Estimated by a model fitted to DFT

* GaN, v_Ga-mediated Zr_Ga diffusion, 2- charge state: ML-predicted HSE06 migration barrier 2.46 eV
* InP, diffusion of interstitial ruthenium, neutral charge state: ML-predicted r2SCAN migration barrier 0.91 eV